Properties predicted by machine learning

Within ML-r2SCAN+rVV10, melt-quenched amorphous silicon boron calcium yttrium oxynitride (B/(Si+B+Ca+Y) = 0.21, Ca/(Si+B+Ca+Y) = 0.15, Y/(Si+B+Ca+Y) = 0.08, N/(N+O) = 0.52) (remark: a learned potential made the glass) is found to have an average cation coordination number of 4.26.

Within ML-r2SCAN, C₂CuSTi₄ (P6̄m2) is found to have a ρλ along the worst axis of 25.2 ×10⁻¹⁶ Ω m².

F₈HgMnMo (I4̄) was studied in ML-r2SCAN+U, where its energy distance to the next-lowest conduction band with the same spin orientation equals 1.16 eV.

Within ML-r2SCAN+rVV10, As₂HfSr (R3m) is found to have a wavelength of the dip in R(λ) of 455 nm.

Br₃Cs₄I₃Rb₂ (I4̄2d) was studied in ML-r2SCAN+rVV10 shifted to the HSE06 gap, where its optical absorption edge at 1 μm⁻¹ (direct transitions only) equals 5.06 eV.

CaGa₄Pd₈ (I4/mmm) was studied in ML-r2SCAN, where its quasi-static Q_LSPR (−ε1/ε2) at 633 nm equals 0.36.

Al30Zn3Cd2Si10 (P-42c) was studied in ML-r2SCAN, where its ΘD equals 434 K.

C₃NO₂Ti₆ (C2/m) was studied in ML-r2SCAN+rVV10, where its net magnetization equals 0.000 μB per atom.